These notes report only estimates from a machine-learned model of what the named methods would give, not calculations or measurements. Some random noise has been added.

The ML-predicted HSE06 functional places the incremental binding energy (separate cluster and interstitial minus the combined complex, all neutral) for interstitial Ta added to a complex of one vacancy and two S on adjoining lattice sites in silicon at about 2.44 eV.
The ML-predicted HSE06 pair binding energy for the nearest-neighbour configuration of Sb substituting for Si and one Cr atom in place of a host Ge atom in SiGe, ordered as zinc blende (the real alloy is random) (remark: all defects neutral) is about 1.8 eV.
For the Be-on-Si substitution with an extra Mn atom between lattice sites as its nearest neighbour in silicon, the complex binding energy (sum of the two neutral formation energies minus that of the neutral pair) at the ML-predicted HSE06 level of theory is 2.4 eV.
The short answer is that the ML-predicted HSE06 pairwise binding energy for the nearest-neighbour configuration of the Ta interstitial and Ru at an interstitial site in SiGe, ordered as zinc blende (the real alloy is random) (remark: all defects neutral) is 0.93 eV.
The binding energy that ML-predicted HSE06 assigns to a pair of adjacent defects in SiGe comprising the Pt interstitial and one Pt atom in an interstitial position (remark: all defects neutral) is 1.1 eV.
What does ML-predicted HSE06 give for the pair binding strength (energy by which the neutral pair lies below its separate neutral constituents) of a defect pair in SiGe, ordered as zinc blende (the real alloy is random) with the Cd-on-Ge substitution next to the Br-on-Ge substitution? 1.6 eV.
Note that the ML-predicted HSE06 defect-defect binding energy for the Re-on-Si substitution and an extra N atom between lattice sites on neighbouring sites in SiGe, ordered as zinc blende (the real alloy is random) (remark: all defects neutral) is 1.7 eV.
Applied to a defect pair in silicon with Cr occupying one Si site next to the Nb-on-Si substitution, ML-predicted HSE06 gives the pair stabilization energy (energy saved by combining two neutral defects into a neutral complex) as about 2.5 eV.
For one Pt atom in an interstitial position and the Se-on-Si substitution side by side in SiGe, ordered as zinc blende (the real alloy is random) (remark: all defects neutral), the defect-pair binding energy at the ML-predicted HSE06 level of theory is 1.0 eV.
Modelling the H interstitial and Cl occupying one Si site in adjacent positions in the Si lattice with ML-predicted HSE06, one finds that the pairing energy (isolated neutral defects minus neutral pair, positive if bound) is 2.34 eV.
Evaluating the capture energy (drop in energy on adding one neutral interstitial to the neutral cluster) for germanium containing Ag at an interstitial site attached to the P3V cluster with ML-predicted HSE06 gives 3.68 eV.
